YSc2Ag6 (space group C2/m), (20-1) surface by ML-r2SCAN meta-GGA => adsorption energy of NH3 calculated with the r²SCAN functional -1.18 eV
Hf2VCr3 (space group R-3m), (10-17) surface by ML-RPBE => RPBE adsorption energy of H -0.91 eV
La4PdSn (space group P2_1/m), (10-1) surface by ML-RPBE => CO adsorption energy (RPBE) -2.14 eV
Mg2CdO3 (space group P-3m1), (10-12) surface by ML-RPBE => RPBE adsorption energy of N 2.74 eV
AuPdIn2Sn (space group I4mm), (112) surface by an ML model of the study of adsorption in HSE06 (starting from r2SCAN's structures) => fluorine adsorption energy calculated with the HSE06 hybrid functional -0.36 eV
MgGaIn2 (space group P4/mmm), (111) surface by ML-r2SCAN meta-GGA => F adsorption energy (r2SCAN) -1.49 eV
BaMgPb (space group P4/nmm), (102) surface by ML-r2SCAN meta-GGA => F adsorption energy (r2SCAN) -2.55 eV
Sr3Cu2IrO9 (space group P-3m1), (01-12) surface by ML-RPBE => CH3 adsorption energy (RPBE) -0.09 eV
HfTaMoZn (space group C2/m), (001) surface by an ML model of the study of adsorption in HSE06 (starting from r2SCAN's structures) => hydrogen adsorption energy calculated with the HSE06 hybrid functional -0.64 eV
P5As4 (space group I4/m), (110) surface by an ML model of the study of adsorption in HSE06 (starting from r2SCAN's structures) => hydrogen adsorption energy calculated with the HSE06 hybrid functional 0.07 eV
Cu2Zn (space group C2/m), (001) surface by an ML model of the study of adsorption in HSE06 (starting from r2SCAN's structures) => fluorine adsorption energy calculated with the HSE06 hybrid functional -0.28 eV
Hg2As2S (space group R-3m), (01-12) surface by an ML model of the study of adsorption in HSE06+D4 (starting from r2SCAN+rVV10's structures) => HSE06-D4 adsorption energy of CO -0.13 eV
VCo3Be2 (space group Cmcm), (041) surface by an ML model of the study of adsorption in HSE06+D4 (starting from r2SCAN's structures) => HSE06-D4 E_ad of Cl -2.24 eV
Sc3Ge13 (space group Pm-3m), (310) surface by ML-RPBE => RPBE adsorption energy of H 0.20 eV
Al23Si6 (space group Fm-3m), (110) surface by ML-RPBE => OH adsorption energy (RPBE) -1.21 eV
HgSnPo (space group P4/nmm), (111) surface by an ML model of the study of adsorption in HSE06+D4 (starting from r2SCAN's structures) => HSE06-D4 adsorption energy of CO -0.12 eV
CuGa2PdTe6 (space group P-31m), (0001) surface by ML-r2SCAN meta-GGA => F adsorption energy (r2SCAN) 0.55 eV
Ti2WN4 (space group Cmmm), (201) surface by an ML model of the study of adsorption in HSE06+D4 (starting from r2SCAN's structures) => HSE06-D4 E_ad of H -0.61 eV
La3Mg3Mn3Ge3C (space group P4/nmm), (201) surface by ML-RPBE => RPBE adsorption energy of N -1.04 eV
LaMgCo2Si2 (space group P-3m1), (10-12) surface by ML-RPBE => OH adsorption energy (RPBE) -1.22 eV
Y2Pd4Ga3 (space group I-4m2), (114) surface by ML-r2SCAN meta-GGA => H adsorption energy (r2SCAN) -0.60 eV
Nb2V4Ge3Te12 (space group P-1), (001) surface by an ML model of the study of adsorption in HSE06 (starting from r2SCAN's structures) => ΔE_ads(CO) at the HSE06 level -0.44 eV
Cu2NiAl (space group Pmn2_1), (120) surface by an ML model of the study of adsorption in HSE06 (starting from r2SCAN's structures) => hydrogen adsorption energy calculated with the HSE06 hybrid functional -0.59 eV
TbCuAl2 (space group Cmcm), (151) surface by ML-RPBE => RPBE adsorption energy of N -1.48 eV
Nb4Sn2C3 (space group P-3m1), (01-11) surface by ML-r2SCAN meta-GGA => O adsorption energy (r2SCAN) -1.01 eV
IrAsS (space group P2_13), (100) surface by ML-r2SCAN meta-GGA => adsorption energy of SH calculated with the r²SCAN functional -0.73 eV
MnTe2 (manganese ditelluride) (space group Pnnm), (120) surface by ML-r2SCAN meta-GGA => H adsorption energy (r2SCAN) 0.51 eV
Rh5SiBi (space group Cmcm), (130) surface by ML-RPBE => OH adsorption energy (RPBE) 0.15 eV
Mg2Al4Zn2WO13 (space group Fd-3m), (001) surface by ML-r2SCAN meta-GGA => N adsorption energy (r2SCAN) 2.23 eV
Y15GaSi4 (space group P4/mmm), (115) surface by ML-RPBE => RPBE adsorption energy of H -1.04 eV
NbCu2 (space group Immm), (110) surface by ML-RPBE => RPBE adsorption energy of N -1.08 eV
Ti2Ta2NbN5 (space group R3m), (01-15) surface by ML-BEEF-vdW, on RPBE's structures => H adsorption energy (BEEF-vdW) -0.79 eV